Machine-learning estimates, not calculations

SiC (silicon carbide) in F-43m, cubic, migration of the Ti_Si–V_Si pair, 3C, q=-2
functional: estimated DFT (r2SCAN)
migration barrier: 3.91 eV

ZrO2 in P21/c, Zn migration by the vacancy mechanism, monoclinic, on Zr's site, paired with a vacancy of Zr, charge -4
functional: ML-hybrid DFT (HSE06)
migration barrier: 2.69 eV

La2O3 in P-3m1, As migration by the interstitial mechanism, hexagonal, charge +1
functional: ML-DFT (r2SCAN)
migration barrier: 1.1 eV

HfO2 (hafnium oxide) in Pca21, orthorhombic, migration of the Ni interstitial, polar orthorhombic, q=+3
functional: ML-estimated DFT (r2SCAN)
migration barrier: 2.8 eV